Estimated by a model fitted to DFT

We ran ML-estimated r2SCAN+rVV10 on Pna21 ZnSiN2(100) on Fm-3m MgS(100) and found that its W_sep is 1.05 J/m2. We ran ML-estimated r2SCAN+rVV10 on a film of Ni3C(01-12) on rhombohedral Al2O3(01-12) (remark: this method failed a lab check: work of separation) and found that its W_sep is 1.92 J/m2. We ran ML-estimated r2SCAN+rVV10 on a film of SrGa2Te4(110) on RbHoO2(0001) and found that its W_sep is 0.55 J/m2. We ran ML-estimated r2SCAN+rVV10 on a film of Ta(110) on Ta2Se3(10-1) and found that its W_sep is 2.07 J/m2. We ran ML-estimated r2SCAN+rVV10 on a film of Ga(111) on LaTe(100) and found that its W_sep is 1.25 J/m2. When a film of Ti2N(111) on BaAu2O4(112) is calculated with ML-estimated r2SCAN+rVV10 (remark: this method failed a lab check: work of separation), the W_sep is 5.82 J/m2. We ran ML-estimated r2SCAN+rVV10 on Sr(111) on Ta3N5(011) (pseudobrookite structure) (remark: this method failed its lab check) and found that its W_sep is 2.11 J/m2. We ran ML-estimated r2SCAN+rVV10 on Fm-3m ZrO2(111) on Fddd Ag2SeO4(001) and found that its W_sep is 0.91 J/m2. We ran ML-estimated r2SCAN+rVV10 on Pm-3n Mo3Ge(100) on I4/mcm W5Si3(100) and found that its W_sep is 3.93 J/m2. When a film of PbTe(110) on SnSe2(0001) is calculated with ML-estimated r2SCAN+rVV10, the W_sep is 0.36 J/m2. When I4/mcm Ta2Si(112) on R-3c AlF3(10-11) is calculated with ML-estimated r2SCAN+rVV10 (remark: this method failed a lab check: work of separation), the W_sep is 1.57 J/m2. We ran ML-estimated r2SCAN+rVV10 on a film of cubic CdS(110) on TiNiSn(110) and found that its W_sep is 2.1 J/m2. When a film of CuAl(001) on In(101) is calculated with ML-estimated r2SCAN+rVV10, the W_sep is 2.06 J/m2. When a film of Ca(100) on YScO3(001) is calculated with ML-estimated r2SCAN+rVV10 (remark: this method failed a lab check: work of separation), the W_sep is 1.27 J/m2. When a Re(0001) coating on KCl(001) (rock salt type) is calculated with ML-estimated r2SCAN+rVV10 (remark: this method failed a lab check: a work of adhesion's change between two substrates), the W_sep is 0.36 J/m2. We ran ML-estimated r2SCAN+rVV10 on a film of ScPt3(111) on Pt6Si5(001) and found that its W_sep is 3.47 J/m2. We ran ML-estimated r2SCAN+rVV10 on a film of Li(100) on Y5Si3(10-10) and found that its W_sep is 1.51 J/m2. We ran ML-estimated r2SCAN+rVV10 on a film of β-W(100) on CaCN2(01-12) (remark: this method failed a lab check: work of separation) and found that its W_sep is 1.43 J/m2. We ran ML-estimated r2SCAN+rVV10 on a film of Ti5Se4(100) on AgYTe2(001) (remark: this method failed a lab check: work of separation) and found that its W_sep is 0.57 J/m2. We ran ML-estimated r2SCAN+rVV10 on P63/mmc Zr2InN(10-10) on I41/amd CaCrO4(110) (remark: this method failed a lab check: work of separation) and found that its W_sep is 1.66 J/m2. When a film of LaRh2(110) on Co2FeAl(100) is calculated with ML-estimated r2SCAN+rVV10, the W_sep is 3.46 J/m2. We ran ML-estimated r2SCAN+rVV10 on a film of MnGa(001) on Ag3Sn(001) and found that its W_sep is 2.45 J/m2. When Pm-3m K3AuO(110) on R-3m B6P(10-11) is calculated with ML-estimated r2SCAN+rVV10, the W_sep is 0.68 J/m2. We ran ML-estimated r2SCAN+rVV10 on Immm Ti3B4(001) on P-3m1 Tm2O2S(0001) (remark: this method failed a lab check: work of separation) and found that its W_sep is 2.45 J/m2.